Estimated by a model fitted to DFT

P6/mmm VB2(10-12) on F-43m ScNiBi(110)
functional: ML-predicted r2SCAN+rVV10
remark: this method failed a lab check: work of separation
work of separation: 3.15 J/m²